Surrogate-model predictions

- Fm-3m LiI(110) on I4/mmm SnF4(001): estimated r2SCAN+rVV10 ideal work of separation (W_sep) 0.29 J/m2
- Ni(111) [Fm-3m]/La2O2S(01-11) [P-3m1] junction: estimated r2SCAN+rVV10 (remark: this method failed a lab check: work of separation) ideal work of separation (W_sep) 1.32 J/m2
- MoS2(0001) [P6_3/mmc]/CeO2(111) [Fm-3m] junction: estimated r2SCAN+rVV10 ideal work of separation (W_sep) 0.42 J/m2
- ZnF2(100) [P4_2/mnm]/CaTe(100) [Fm-3m] junction: estimated r2SCAN+rVV10 ideal work of separation (W_sep) 0.63 J/m2
- Fm-3m Pt(100) on P21/m ZrTe3(001): estimated r2SCAN+rVV10 ideal work of separation (W_sep) 1.87 J/m2
- NbIr3(100) [Pm-3m]/Nb6C5(021) [C2/m] junction: estimated r2SCAN+rVV10 ideal work of separation (W_sep) 4.04 J/m2
- ZrC(100) [Fm-3m]/LaPd3(110) [Pm-3m] junction: estimated r2SCAN+rVV10 ideal work of separation (W_sep) 2.58 J/m2
- BaI2(001) [Pnma]/CsS(010) [Immm] junction: estimated r2SCAN+rVV10 ideal work of separation (W_sep) 0.48 J/m2
- InAs(100) [F-43m]/TbNiSb(110) [F-43m] junction: estimated r2SCAN+rVV10 ideal work of separation (W_sep) 1.47 J/m2
- YSb(100) [Fm-3m]/Ti2AlN(10-10) [P6_3/mmc] junction: estimated r2SCAN+rVV10 ideal work of separation (W_sep) 1.15 J/m2
- MgTa2O6(100) [P4_2/mnm]/InSb(100) [F-43m] junction: estimated r2SCAN+rVV10 ideal work of separation (W_sep) 0.49 J/m2
- YSi(111) [Cmcm]/PtSn(10-10) [P6_3/mmc] junction: estimated r2SCAN+rVV10 ideal work of separation (W_sep) 1.7 J/m2
- NaCl(110) covered by Ni(001): estimated r2SCAN+rVV10 (remark: this method failed a lab check: a work of adhesion's change between two substrates) separation work 0.74 J/m2
- ScB12(111) [Fm-3m]/PdCu3(111) [Pm-3m] junction: estimated r2SCAN+rVV10 ideal work of separation (W_sep) 4.2 J/m2
- TiN(001) covered by Ti(0001): estimated r2SCAN+rVV10 (remark: this method has passed no lab check, and failed one on pairs that react) separation work 3.16 J/m2
- P63/mmc Ta2GaC(0001) on C2/m CoGe(100): estimated r2SCAN+rVV10 ideal work of separation (W_sep) 4.19 J/m2
- P6/mmm HfB2(10-11) on F-43m BAs(111)A: estimated r2SCAN+rVV10 (remark: this method failed a lab check: work of separation) ideal work of separation (W_sep) 2.71 J/m2
- Cu3Au(111) on B-ended TiB2(0001) (aluminium diboride structure): estimated r2SCAN+rVV10 (remark: this method has passed no lab check, and failed one on pairs that react) separation work 3.63 J/m2
- YZn(100) [Pm-3m]/CaZnF4(101) [I4_1/a] junction: estimated r2SCAN+rVV10 (remark: this method failed a lab check: work of separation) ideal work of separation (W_sep) 2.55 J/m2
- Pbam Y4C5(110) on P63/mmc SrAgP(10-12): estimated r2SCAN+rVV10 (remark: this method failed a lab check: work of separation) ideal work of separation (W_sep) 1.34 J/m2
- In(101) [I4/mmm]/Hf(10-10) [P6_3/mmc] junction: estimated r2SCAN+rVV10 ideal work of separation (W_sep) 2.58 J/m2
- Cmcm Nb2B3(010) on R-3c Cr2O3(01-12): estimated r2SCAN+rVV10 (remark: this method failed a lab check: work of separation) ideal work of separation (W_sep) 2.86 J/m2
- Mn2Au(103) [I4/mmm]/Cu3Al(001) [Pmmn] junction: estimated r2SCAN+rVV10 ideal work of separation (W_sep) 2.75 J/m2
- rutile-type TiO2(101) covered by Al(111): estimated r2SCAN+rVV10 (remark: this method failed a lab check: a work of adhesion's change between two substrates) separation work 1.29 J/m2